Rough figures, taken from calculations and perturbed at random

monoclinic ZrO2, diffusion of interstitial lithium, charge state +1 / approximate r2SCAN meta-GGA / migration barrier (within the (1 0 0) plane) 1.46 eV
zinc-blende GaSb, diffusion of interstitial hafnium, charge state +2, unpaired electrons: 2 / approximate r2SCAN meta-GGA (remark: If the spin changes on the way, to 0 unpaired electrons, the barrier in r2SCAN could be as low as 1.38 eV) / migration barrier (in all three dimensions) 1.4 eV
fcc Au, gold-vacancy-assisted migration of gold-site cobalt / approximate r2SCAN meta-GGA / migration barrier (in all three dimensions) 0.79 eV
wurtzite BeO, beryllium-vacancy-assisted migration of beryllium-site sodium, charge state -3 / approximate r2SCAN meta-GGA (remark: The guest and the vacancy have formal charges of one sign, so they may repel, and be kept together only by the definition) / migration barrier (within the (0 0 1) plane) 1.93 eV
corundum Al2O3, aluminum-vacancy-assisted migration of aluminum-site gallium, charge state -3 / approximate HSE06 hybrid DFT / migration barrier (in all three dimensions) 1.86 eV
zinc-blende InP, diffusion of interstitial nickel, charge state 0 / approximate r2SCAN meta-GGA / migration barrier (in all three dimensions) 0.99 eV
wurtzite ZnO, diffusion of interstitial chromium, charge state +3, unpaired electrons: 3 / approximate r2SCAN meta-GGA / migration barrier (within the (0 0 1) plane) 0.96 eV
rutile GeO2, diffusion of interstitial chlorine, charge state +1 / approximate HSE06 hybrid DFT / migration barrier (along [0 0 1]) 1.34 eV
SiO2 (space group P3221), Hf migration by the interstitial mechanism, α-quartz, charge +2 / approximate r2SCAN meta-GGA (remark: The lowest form's or the saddle's largest moves, in the smaller cell and then in HSE06, add up to over 0.8 Å, so HSE06's value is less sure; At the highest saddle the closed shell isn't the lowest electronic state) / migration barrier (along [0 0 1]) 2.01 eV
zircon-type HfSiO4, diffusion of interstitial potassium, charge state +1 / approximate r2SCAN meta-GGA / migration barrier (along [0 0 1]) 0.25 eV
HfO2 (space group Pca21), S migration by the interstitial mechanism, polar orthorhombic, charge -2 / approximate r2SCAN meta-GGA / migration barrier (along [0 0 1]) 1.4 eV
bixbyite Sc2O3, diffusion of interstitial zirconium, charge state +2 / approximate r2SCAN meta-GGA / migration barrier (in all three dimensions) 1.24 eV
GaP (space group F-43m), N migration by the vacancy mechanism, zinc-blende, on P's site, paired with a vacancy of P, charge +1 / approximate HSE06 hybrid DFT (remark: At the lowest form or the saddle a carrier is only weakly bound, and spreads over much of the supercell) / migration barrier (in all three dimensions) 3.02 eV
La2O3 (space group P-3m1), In migration by the interstitial mechanism, hexagonal, charge +1 / approximate HSE06 hybrid DFT / migration barrier (within the (0 0 1) plane) 0.8 eV
zinc-blende BN, diffusion of interstitial silver, charge state +1 / approximate HSE06 hybrid DFT / migration barrier (in all three dimensions) 1.33 eV
bulk 2H-WS2, diffusion of interstitial gold, charge state +1 / approximate r2SCAN meta-GGA (remark: r2SCAN's barrier changed by -0.10 eV from the smaller supercell to the larger, so it may not be converged in the cell's size) / migration barrier (within the (0 0 1) plane) 0.08 eV
rutile SnO2, diffusion of interstitial gold, charge state +3 / approximate r2SCAN meta-GGA / migration barrier (along [0 0 1]) 0.85 eV
zinc-blende AlAs, diffusion of interstitial hafnium, charge state +1, unpaired electrons: 3 / approximate HSE06 hybrid DFT (remark: If the spin changes on the way, to 1 unpaired electrons, the barrier in r2SCAN could be as low as 1.39 eV) / migration barrier (in all three dimensions) 2.12 eV
rock-salt TaC, carbon-vacancy-assisted migration of carbon-site boron / approximate r2SCAN meta-GGA / migration barrier (in all three dimensions) 4.27 eV
anatase TiO2, titanium-vacancy-assisted migration of titanium-site hafnium, charge state -4 / approximate HSE06 hybrid DFT (remark: The r2SCAN search in 216 sites also met a path whose top is at only about 2.3 eV) / migration barrier (within the (1 0 -1) plane) 2.38 eV
wurtzite AlN, diffusion of interstitial zirconium, charge state +4 / approximate r2SCAN meta-GGA (remark: In r2SCAN a form with the displaced host atom further from the guest, or the host further rearranged, lies up to 0.6 eV below the lowest compact form) / migration barrier (within the (0 0 1) plane) 1.85 eV
zinc-blende ZnTe, diffusion of interstitial germanium, charge state 0 / approximate HSE06 hybrid DFT (remark: The lowest form's or the saddle's largest moves, in the smaller cell and then in HSE06, add up to over 0.8 Å, so HSE06's value is less sure) / migration barrier (in all three dimensions) 0.68 eV
tetragonal SnO, diffusion of interstitial sodium, charge state +1 / approximate r2SCAN meta-GGA / migration barrier (within the (0 0 1) plane) 0.77 eV
bixbyite In2O3, diffusion of interstitial tin, charge state +4 / approximate r2SCAN meta-GGA (remark: In r2SCAN a form with the displaced host atom further from the guest, or the host further rearranged, lies up to 0.9 eV below the lowest compact form; The r2SCAN search in 320 sites also met a path whose top is at only about 1.4 eV; The lowest form's or the saddle's largest moves, in the smaller cell and then in HSE06, add up to over 0.8 Å, so HSE06's value is less sure) / migration barrier (in all three dimensions) 1.5 eV
Si (space group Fd-3m), Bi migration by the vacancy mechanism, diamond-cubic, on Si's site, paired with a vacancy of Si, charge -1, unpaired electrons: 2 / approximate r2SCAN meta-GGA (remark: If the spin changes on the way, to 0 unpaired electrons, the barrier in r2SCAN could be as low as 1.65 eV; If the spin changes on the way, to 0 unpaired electrons, the barrier in HSE06 could be as low as 1.52 eV) / migration barrier (in all three dimensions) 1.52 eV
4H-SiC, diffusion of interstitial molybdenum, charge state +1, unpaired electrons: 1 / approximate HSE06 hybrid DFT / migration barrier (within the (0 0 1) plane) 3.72 eV
GaAs (space group F-43m), Ni migration by the interstitial mechanism, zinc-blende, charge +1, unpaired electrons: 1 / approximate r2SCAN meta-GGA / migration barrier (in all three dimensions) 0.29 eV
wurtzite GaN, diffusion of interstitial palladium, charge state +2, unpaired electrons: 2 / approximate HSE06 hybrid DFT (remark: If the spin changes on the way, to 0 unpaired electrons, the barrier in r2SCAN could be as low as 0.41 eV; If the spin changes on the way, to 0 unpaired electrons, the barrier in HSE06 could be as low as 0.44 eV) / migration barrier (within the (0 0 1) plane) 0.93 eV
ordered zinc-blende Si0.5Ge0.5, diffusion of interstitial argon, charge state 0 / approximate HSE06 hybrid DFT / migration barrier (in all three dimensions) 1.44 eV
fcc Rh, rhodium-vacancy-assisted migration of rhodium-site silicon / approximate r2SCAN meta-GGA / migration barrier (in all three dimensions) 1.01 eV
garnet Al5Y3O12, diffusion of interstitial silicon, charge state +2 / approximate HSE06 hybrid DFT (remark: 1 of the search's elastic bands or relaxations gave no result, which could hide a lower path; In r2SCAN a form with the displaced host atom further from the guest, or the host further rearranged, lies up to 0.4 eV below the lowest compact form) / migration barrier (in all three dimensions) 1.12 eV
rhombohedral AlLaO3, diffusion of interstitial hydrogen, charge state -1 / approximate r2SCAN meta-GGA / migration barrier (within the (0 0 1) plane) 1.19 eV